Estimated by a model fitted to DFT

| Formula | Space group | System | Theory | Remark | Result |
|---|---|---|---|---|---|
| silicon | - | extra, interstitial Mn atom beside substitutional C on the Si sublattice | surrogate HSE06 | - | charge-neutral pair binding energy 0.19 eV |
| Si2N2O | Cmc21 | interstitial Cu diffusion, orthorhombic, charge -1 | surrogate HSE06 | - | migration barrier 0.41 eV |
| β-Ga2O3 | C2/m | lutetium atom occupying a gallium site beside lithium on the gallium site | surrogate HSE06 | - | binding energy of the neutral pair 0.49 eV |
| wurtzite AlN | - | complex of a Ge_Al substitution and interstitial C | ML-HSE06 | shallow levels aren't counted | ε(+2/+1) − E_V 1.67 eV |
| 4H-SiC | - | complex of Ca at a C site and interstitial Li | estimated HSE06 | - | binding energy of the complex formed via Ca_C(+1) + Li_i(+1) → Ca_C–Li_i(+2) 0.72 eV |
| zinc-blende GaSb | F-43m | As_Ga-Te_Sb complex | ML-estimated HSE06 | - | neutral-state association energy 0.43 eV |
| zircon, ZrSiO4 | - | Ba occupying one Si site directly beside Ta occupying one Zr site | ML-HSE06 | shallow levels aren't counted | energy of the +3/+2 transition above the valence band top 0.24 eV |
| HfO2 | Pca21 | Sr_Hf-Na_i pair | ML-HSE06 | shallow levels aren't counted | transition level above valence band (+2/+1) 0.54 eV |
| wurtzite GaN | - | cobalt atom at an interstitial site beside tantalum replacing a gallium atom | ML-estimated HSE06 | - | pair binding energy at total charge +4 -1.68 eV |
| C | Fd-3m | 0 state of substitutional Zr on the C sublattice diffusing with a C vacancy, diamond-cubic | estimated HSE06 | - | diffusion barrier 8.28 eV |
| ZnSe | F-43m | Cr interstitial in the 0 charge state, zinc-blende | ML-estimated r2SCAN | - | energy barrier for diffusion (excluding formation) 0.74 eV |
| zinc-blende GaAs | - | nearest-neighbor pair of silicon in place of one arsenic atom and a Mo_Ga substitution | ML-HSE06 | - | energy gain upon Mo_Ga(+1) + Si_As(-1) → Mo_Ga–Si_As(0) 0.57 eV |
| In0.5Ga0.5As, with In and Ga in alternate (001) planes (the real alloy is mostly random) | - | nearest-neighbor pair of a Co atom at an interstitial site and an In atom occupying an As site | ML-estimated HSE06 | - | binding energy of the complex formed via In_As(0) + Co_i(+1) → In_As–Co_i(+1) 0.85 eV |
| bulk 2H-WS2 | - | interstitial H atom immediately neighbouring one Se atom in place of a host S atom | ML-estimated HSE06 | - | binding energy of the complex formed via Se_S(0) + H_i(+1) → Se_S–H_i(+1) 0.12 eV |
| bixbyite In2O3 | Ia-3 | Ti_In-Ti_In pair | ML-HSE06 | - | complex binding energy, Ti_In(+1) + Ti_In(+1) → Ti_In–Ti_In(+2) -0.25 eV |
| monoclinic ZrO2 | P21/c | interstitial Co beside Y in place of one Zr atom | estimated HSE06 | - | binding energy of the -1 complex 0.22 eV |
| germanium | - | Mn on Ge's site next to Sb on Ge's site | ML-HSE06 | - | binding energy (positive if they attract) (Mn_Ge(0) + Sb_Ge(+1) → Mn_Ge–Sb_Ge(+1)) 0.32 eV |
| sphalerite (ZnS) | - | nearest-neighbor pair of interstitial Na and a Te atom occupying a S site | ML-predicted HSE06 | - | E_B (neutral) 0.14 eV |
| rutile GeO2 | - | one P atom in place of a host Ge atom next to Sb at a site normally held by Ge | ML-HSE06 | - | binding energy (positive if they attract) (between neutral defects) 0.87 eV |
| fluorite CeO2 | - | silicon at a cerium site beside arsenic on the oxygen site | estimated HSE06 | shallow levels aren't counted | (+7/+5) level measured from the valence band maximum 0.83 eV |
| low quartz (SiO2) | - | Ga in place of one Si atom beside Ca at a Si site | surrogate HSE06 | shallow levels aren't counted | transition level above valence band (0/-1) 2.31 eV |
| β-Si3N4 | - | As_Si-O_i complex | ML-HSE06 | - | complex binding energy with E_F at the conduction band's bottom -1.42 eV |
| zinc-blende InP | - | Ga_P-H_i complex | ML-HSE06 | shallow levels aren't counted | ε(0/-1) above the valence band maximum 0.76 eV |
| SiGe, ordered as zinc blende (the real alloy is random) | - | Al substituting for Si and interstitial Na on neighbouring sites | estimated HSE06 | - | binding energy, neutral complex from neutral partners 1.51 eV |